Properties predicted by machine learning for possibly hypothetical materials.

Calculations on the Hg0.5625Zn0.4375S0.5Se0.5/InAlP (25% In) heterojunction, (001) orientation, at the in-plane lattice constant of GaAs with ML-HSE06+SOC (remark: this method failed a lab check) yield a VBO (first layer relative to the second layer) of 0.15 eV. With ML-HSE06+SOC, we obtain for the InAsSb (56.25% Sb)/GaAs heterojunction, (001) orientation, at the in-plane lattice constant of GaAs (remark: this method failed a lab check) a VBO (first layer relative to the second layer) of 1.05 eV. Calculations on In0.5625Ga0.4375As/In0.25Al0.75As0.875Sb0.125 on InP(110) with ML-HSE06+SOC (remark: this method failed a lab check) yield a VBO (first layer relative to the second layer) of 0.19 eV. With ML-HSE06+SOC, we obtain for Cd0.0625Mg0.9375S0.75Te0.25/In0.4375Al0.5625As on InP(110) (remark: this method failed a lab check) a VBO (first layer relative to the second layer) of -1.07 eV.